Estimates for ideal, clean interfaces

film of YSi(111) on CdCl₂(0001) by ML-estimated r2SCAN+rVV10 (remark: this method failed a lab check: work of separation) -> work per unit area to separate the interface into two free surfaces 0.4 J m-2
film of NiSb(0001) on InTaO₄(110) by ML-estimated r2SCAN+rVV10 (remark: this method failed a lab check: work of separation) -> work per unit area to separate the interface into two free surfaces 1.7 J m-2
C2/m BaBiO3(111) on F-43m InP(100) by ML-estimated r2SCAN+rVV10 -> work per unit area to separate the interface into two free surfaces 1.8 J m-2
film of Cs₂P₃(111) on BaMg₂P₂(10-11) by ML-estimated r2SCAN+rVV10 -> work per unit area to separate the interface into two free surfaces 0.4 J m-2
film of Zr₃AlN(021) on ScB₂(10-11) by ML-estimated r2SCAN+rVV10 -> work per unit area to separate the interface into two free surfaces 3.6 J m-2
film of Ni₃C(01-12) on WSi₂(101) by ML-estimated r2SCAN+rVV10 -> work per unit area to separate the interface into two free surfaces 4.3 J m-2
In(101) on top of Ni₂Si(100) by ML-estimated r2SCAN+rVV10 (remark: this method has passed no lab check, and failed one on pairs that react) -> reversible work per unit area to separate the interface into two free surfaces 2.1 J m-2
film of Ti₂O₃(11-20) on MgH₂(100) by ML-estimated r2SCAN+rVV10 (remark: this method failed a lab check: work of separation) -> work per unit area to separate the interface into two free surfaces 2.2 J m-2
film of ZrRu(100) on AuSn(10-11) by ML-estimated r2SCAN+rVV10 -> work per unit area to separate the interface into two free surfaces 3.2 J m-2
Pb(001) on top of TiSi(001) by ML-estimated r2SCAN+rVV10 (remark: this method has passed no lab check, and failed one on pairs that react) -> reversible work per unit area to separate the interface into two free surfaces 1.4 J m-2
film of Ti₂GaC(0001) on WB(001) by ML-estimated r2SCAN+rVV10 -> work per unit area to separate the interface into two free surfaces 5.4 J m-2
Fm-3m Mg2Si(110) on Cmc21 Y3GaO6(110) by ML-estimated r2SCAN+rVV10 -> work per unit area to separate the interface into two free surfaces 0.9 J m-2
film of AlAs(110) on LiBr(100) by ML-estimated r2SCAN+rVV10 -> work per unit area to separate the interface into two free surfaces 0.4 J m-2
film of MoN(11-20) on PrB₆(111) by ML-estimated r2SCAN+rVV10 -> work per unit area to separate the interface into two free surfaces 2.8 J m-2
P63/mmc Pt2B(10-10) on Fm-3m Pd(110) by ML-estimated r2SCAN+rVV10 -> work per unit area to separate the interface into two free surfaces 3.6 J m-2
Pm-3n Mo3Ga(111) on P-3m1 SnSe2(0001) by ML-estimated r2SCAN+rVV10 (remark: this method failed a lab check: work of separation) -> work per unit area to separate the interface into two free surfaces 3.5 J m-2
I4/mmm HfH2(112) on Fd-3m Ge(111) by ML-estimated r2SCAN+rVV10 (remark: this method failed a lab check: work of separation) -> work per unit area to separate the interface into two free surfaces 2.1 J m-2
film of YIr₂(100) on BiO₂(100) by ML-estimated r2SCAN+rVV10 (remark: this method failed a lab check: work of separation) -> work per unit area to separate the interface into two free surfaces 5 J m-2
Co(0001) on top of MoO₃(100) by ML-estimated r2SCAN+rVV10 (remark: this method failed a lab check: a work of adhesion's change between two substrates) -> reversible work per unit area to separate the interface into two free surfaces 1.3 J m-2
film of TiC(100) on CuAu₃(110) by ML-estimated r2SCAN+rVV10 -> work per unit area to separate the interface into two free surfaces 2.1 J m-2
V(110) on top of VC(110) by ML-estimated r2SCAN+rVV10 (remark: this method has passed no lab check, and failed one on pairs that react) -> reversible work per unit area to separate the interface into two free surfaces 6.2 J m-2
film of V₃Sn(110) on GaAs(110) by ML-estimated r2SCAN+rVV10 (remark: this method failed a lab check: work of separation) -> work per unit area to separate the interface into two free surfaces 3.5 J m-2
I4/mcm Ta5Si3(101) on I4/mmm KAgO(110) by ML-estimated r2SCAN+rVV10 (remark: this method failed a lab check: work of separation) -> work per unit area to separate the interface into two free surfaces 2.1 J m-2
film of TaAs₂(10-1) on SnSe(100) (Pnma) by ML-estimated r2SCAN+rVV10 (remark: this method failed a lab check: work of separation) -> work per unit area to separate the interface into two free surfaces 0.4 J m-2
Fm-3m Cu(100) on I41/amd LuVO4(110) by ML-estimated r2SCAN+rVV10 (remark: this method failed a lab check: work of separation) -> work per unit area to separate the interface into two free surfaces 0.9 J m-2
film of InGaN₂(010) [wurtzite (10-10)] on Si₂N₂O(010) by ML-estimated r2SCAN+rVV10 -> work per unit area to separate the interface into two free surfaces 1.8 J m-2
film of ThNi₂(10-10) on LiO(10-10) by ML-estimated r2SCAN+rVV10 (remark: this method failed a lab check: work of separation) -> work per unit area to separate the interface into two free surfaces 3.7 J m-2
Au(001) on top of ReO₃(110) by ML-estimated r2SCAN+rVV10 (remark: this method has passed no lab check, and failed one on pairs that react) -> reversible work per unit area to separate the interface into two free surfaces 0.5 J m-2
film of NbAu₂(10-11) on Al(111) by ML-estimated r2SCAN+rVV10 -> work per unit area to separate the interface into two free surfaces 2.9 J m-2
film of K₃Sb(10-10) on LaYO₃(110) by ML-estimated r2SCAN+rVV10 -> work per unit area to separate the interface into two free surfaces 0.7 J m-2
film of TiAl₃(001) on InTe(100) by ML-estimated r2SCAN+rVV10 -> work per unit area to separate the interface into two free surfaces 1.7 J m-2
film of Si(111) on HfSiO₄(101) by ML-estimated r2SCAN+rVV10 -> work per unit area to separate the interface into two free surfaces 1.1 J m-2